Estimated by a model fitted to DFT

| compound | theory | remark | work of separation [J/m²] |
|---|---|---|---|
| hexagonal YSi2(10-11)/cubic TaIr3(110) stack | ML-predicted r2SCAN+rVV10 | - | 4.33 |
| oP10-CrB4(101)/hexagonal Zr5Ge3(10-10) stack | ML-predicted r2SCAN+rVV10 | - | 3.83 |
| tetragonal BaHfN2(001)/cubic CaO(100) stack | ML-predicted r2SCAN+rVV10 | - | 0.59 |
| cubic Mo3Si(111)/cubic HfC(100) stack | ML-predicted r2SCAN+rVV10 | - | 3.03 |
| hexagonal Mo2GaC(0001)/cubic AlP(110) stack | ML-predicted r2SCAN+rVV10 | this method failed a lab check: work of separation | 3.27 |
| face-centered cubic Pt(110)/rhombohedral KLaO2(10-14) stack | ML-predicted r2SCAN+rVV10 | this method failed a lab check: work of separation | 1.52 |
| Fm-3m Co2FeAl(111) on Fm-3m Ag(100) | ML-predicted r2SCAN+rVV10 | - | 2.56 |
| orthorhombic Ag3Sn(001)/hexagonal NiAs(10-10) stack | ML-predicted r2SCAN+rVV10 | - | 1.56 |
| P42/mnm RuO2(110) on Fm-3m CsH(110) | ML-predicted r2SCAN+rVV10 | this method failed a lab check: work of separation | 0.85 |
| 1:2 ordered perovskite Ba3MgNb2O9(01-11)/rhombohedral ZrCl2(0001) stack | ML-predicted r2SCAN+rVV10 | - | 0.37 |
| Al(001) on Nb2C(01−12) (anti-CdI2 structure) | ML-predicted r2SCAN+rVV10 | this method has passed no lab check, and failed one on pairs that react | 3.15 |
| L12 Ni3Si(100)/orthorhombic SrSn(010) stack | ML-predicted r2SCAN+rVV10 | - | 2.12 |